Predictions of a model fitted to DFT for known or invented materials.

We ran ML-HSE06 + SOC on the Si0.90625Sn0.09375/Si0.78125Ge0.21875 heterojunction on Si0.75Ge0.25(001) (remark: this method failed a lab check) and found that its ΔE_v (first layer relative to the second layer) is 0.14 eV.
When a neutral N vacancy in SrScN2 (C2/m) (N-rich) is calculated with ML-r2SCAN, the formation energy is 0.92 eV.
When the GaAs0.875P0.125/ZnS0.8125Te0.1875 heterojunction on GaAs(001) is calculated with ML-HSE06 + SOC (remark: this method failed a lab check), the ΔE_v (first layer relative to the second layer) is 0.73 eV.
When tetragonal Rb2HgO2(110) on a tetragonal BaTiO3(100) substrate is calculated with ML-r2SCAN+rVV10 with HSE06 band edges, the ΔE_v (film relative to the substrate) is -0.26 eV.
We ran ML-BEEF-vdW, on RPBE's structures on a (001)-oriented surface of Pd2Ga2Mg2Ca (Immm) and found that its CO adsorption energy (BEEF-vdW) is -0.70 eV.
We ran ML-r2SCAN+rVV10 on Sn(101)/monolayer PtTe2 and found that its unrelaxed interfacial cleavage energy is 0.53 J m⁻².
When HgBa2As2 (Cmc2_1) is calculated with ML-r2SCAN and r2SCAN+rVV10, the optical permittivity ε_opt is 11.1.
We ran ML-r2SCAN on Rh2Mg3Sr4 (C2/m) and found that its plasma frequency ω_p is 2.82 eV.